Machine-learning estimates, not calculations

the Co(0001)/LaGaO<sub>3</sub>(010) interface was studied in estimated r2SCAN+rVV10 (remark: this method failed a lab check: a work of adhesion's change between two substrates), where its work of interfacial separation per unit area equals 2 J/m^2.
Within estimated r2SCAN+rVV10, the Al(110) [Fm-3m]/Nb<sub>21</sub>S<sub>8</sub>(110) [I4/m] interface is found to have an interface separation energy of 3.8 J/m^2.
the WSe<sub>2</sub>(0001) [P6<sub>3</sub>/mmc]/MgBe<sub>2</sub>N<sub>2</sub>(0001) [P-3m1] interface was studied in estimated r2SCAN+rVV10, where its interface separation energy equals 0.3 J/m^2.
the Zn(0001) [P6<sub>3</sub>/mmc]/Sr<sub>3</sub>V<sub>2</sub>O<sub>8</sub>(0001) [R-3m] interface was studied in estimated r2SCAN+rVV10 (remark: this method failed a lab check: work of separation), where its interface separation energy equals 0.5 J/m^2.
Fm-3m KI(110) on R32 Ga7Te10(01-12) was studied in estimated r2SCAN+rVV10, where its interface separation energy equals 0.3 J/m^2.
Within estimated r2SCAN+rVV10, the PrMg<sub>2</sub>(111) [Fd-3m]/ThN(111) [Fm-3m] interface is found to have an interface separation energy of 2.4 J/m^2.
P6/mmm LaCu2(10-10) on F-43m AlSb(111)B was studied in estimated r2SCAN+rVV10 (remark: this method failed a lab check: work of separation), where its interface separation energy equals 2 J/m^2.
Within estimated r2SCAN+rVV10, the Ge<sub>3</sub>N<sub>4</sub>(10-10) [P31c]/LaOCl(001) [P4/nmm] interface is found to have an interface separation energy of 0.3 J/m^2.
the Hf<sub>2</sub>Si(101) [I4/mcm]/SrSn(010) [Cmcm] interface was studied in estimated r2SCAN+rVV10, where its interface separation energy equals 1.3 J/m^2.
the ZrAl<sub>3</sub>(001) [I4/mmm]/Ca(110) [Fm-3m] interface was studied in estimated r2SCAN+rVV10, where its interface separation energy equals 1.7 J/m^2.
Within estimated r2SCAN+rVV10, P4/mmm TaRu(101) on I4/mmm ZrAl3(101) is found to have an interface separation energy of 3.6 J/m^2.
the Ti<sub>3</sub>O(0001) [P-31c]/Ni(111) [Fm-3m] interface was studied in estimated r2SCAN+rVV10, where its interface separation energy equals 5.6 J/m^2.
the AuSn(0001) [P6<sub>3</sub>/mmc]/Cu<sub>2</sub>SiS<sub>3</sub>(010) [Cc] interface was studied in estimated r2SCAN+rVV10 (remark: this method failed a lab check: work of separation), where its interface separation energy equals 1 J/m^2.
Within estimated r2SCAN+rVV10, the Mo<sub>2</sub>GaC(0001) [P6<sub>3</sub>/mmc]/ZrB<sub>12</sub>(110) [Fm-3m] interface is found to have an interface separation energy of 4.9 J/m^2.
the TbTe(100) [Fm-3m]/CuSe<sub>2</sub>(101) [Pnnm] interface was studied in estimated r2SCAN+rVV10, where its interface separation energy equals 1.3 J/m^2.
the ZrGe(110) [Pnma]/GaAs(100) [F-43m] interface was studied in estimated r2SCAN+rVV10 (remark: this method failed a lab check: work of separation), where its interface separation energy equals 1.6 J/m^2.
Within estimated r2SCAN+rVV10, P-6m2 MoC(11-20) on P-62m TaN(10-10) is found to have an interface separation energy of 6.8 J/m^2.
the Ga(111) [Cmce]/SrAg<sub>5</sub>(10-10) [P6/mmm] interface was studied in estimated r2SCAN+rVV10, where its interface separation energy equals 1.8 J/m^2.
Within estimated r2SCAN+rVV10, the BaAg<sub>2</sub>(011) [Imma]/RuO<sub>2</sub>(100) [P4<sub>2</sub>/mnm] interface is found to have an interface separation energy of 2.1 J/m^2.
the Sr(001)/BaWO<sub>4</sub>(001) interface was studied in estimated r2SCAN+rVV10 (remark: this method failed a lab check: a work of adhesion's change between two substrates), where its work of interfacial separation per unit area equals 0.8 J/m^2.
the ErSb(100) [Fm-3m]/GaN(100) [F-43m] interface was studied in estimated r2SCAN+rVV10 (remark: this method failed a lab check: work of separation), where its interface separation energy equals 2.7 J/m^2.
the AcH<sub>2</sub>(111) [Fm-3m]/RbH(100) [Fm-3m] interface was studied in estimated r2SCAN+rVV10 (remark: this method failed a lab check: work of separation), where its interface separation energy equals 0.3 J/m^2.
the YbSi<sub>2</sub>(11-21) [P6/mmm]/GaP(110) [F-43m] interface was studied in estimated r2SCAN+rVV10 (remark: this method failed a lab check: work of separation), where its interface separation energy equals 1.2 J/m^2.
Within estimated r2SCAN+rVV10, Cmcm YSi(010) on P63/mmc YSF(0001) (remark: this method failed a lab check: work of separation) is found to have an interface separation energy of 1.1 J/m^2.
Within estimated r2SCAN+rVV10, the LiZn(111) [Fd-3m]/SrTa<sub>2</sub>O<sub>6</sub>(101) [Pnma] interface (remark: this method failed a lab check: work of separation) is found to have an interface separation energy of 1.4 J/m^2.
the Cu(001)/Ta-ended Ta<sub>2</sub>AlC(0001) interface was studied in estimated r2SCAN+rVV10 (remark: this method has passed no lab check, and failed one on pairs that react), where its work of interfacial separation per unit area equals 4.6 J/m^2.
the ZrGe<sub>2</sub>(021) [Cmcm]/BaTi<sub>2</sub>O<sub>5</sub>(10-1) [C2] interface was studied in estimated r2SCAN+rVV10 (remark: this method failed a lab check: work of separation), where its interface separation energy equals 1.4 J/m^2.
the Mo<sub>3</sub>Ga(100) [Pm-3n]/Pa(101) [I4/mmm] interface was studied in estimated r2SCAN+rVV10, where its interface separation energy equals 4.6 J/m^2.
the CuZn(110)/O-ended PdCoO<sub>2</sub>(0001) interface was studied in estimated r2SCAN+rVV10 (remark: this method has passed no lab check, and failed one on pairs that react), where its work of interfacial separation per unit area equals 3 J/m^2.
the TaN(100) [Fm-3m]/Ba<sub>2</sub>In<sub>2</sub>O<sub>5</sub>(100) [Ima2] interface was studied in estimated r2SCAN+rVV10 (remark: this method failed a lab check: work of separation), where its interface separation energy equals 2.6 J/m^2.
Within estimated r2SCAN+rVV10, the BiOI(001) [P4/nmm]/RbN<sub>3</sub>(112) [I4/mcm] interface is found to have an interface separation energy of 0.2 J/m^2.
the AlGaN<sub>2</sub>(010) [Pmc2<sub>1</sub>] [wurtzite (10-10)]/BaCu<sub>4</sub>S<sub>3</sub>(010) [Cmcm] interface was studied in estimated r2SCAN+rVV10, where its interface separation energy equals 0.6 J/m^2.